## VGa2Te3WSe3 [F-43m], (100) surface
ML-r2SCAN results
work function Φ: 4.84 eV

## AuMo on an amorphous zirconia substrate, with 4.5 interfacial O atoms per nm²
ML-r2SCAN results
remark: a learned potential made the glass
unrelaxed work of separation: 2.65 J/m^2

## tetragonal Ag2BeSiS4 [I-4, no. 82], Al dopant on a Be site (Al_Be)
ML-DD-RSH-CAM results
remark: further charges may be stable
transition level ε(0/+) measured from the VBM: 3.67 eV

## zinc (0001) on a calcium tungstate (001) substrate
ML-r2SCAN+rVV10 with HSE06 band edges results
Schottky barrier height for electrons: 1.05 eV

## junction between β-AlIn0.25Ga0.75O3 and β-Al0.5In0.5GaO3 (substrate: β-AlGaO3(001))
an ML model of a dielectric-dependent hybrid with spin–orbit coupling results
remark: this method failed a lab check
valence band offset of β-AlIn0.25Ga0.75O3 with respect to β-Al0.5In0.5GaO3: -0.41 eV

## monoclinic InGe3N3(10-1) surface [Pm, no. 6]
ML-r2SCAN results
work function Φ: 4.50 eV

## Ba15Al15Si6As4 [P63/mmc]
ML-r2SCAN results
formation energy per atom: -0.64 eV/atom

## cubic Ba3ThS7 [P-43m, no. 215]
ML-r2SCAN+rVV10 results
isotope-pure κph at T = 300 K, averaged over directions (BTE, r2SCAN): 2.20 W/(m·K)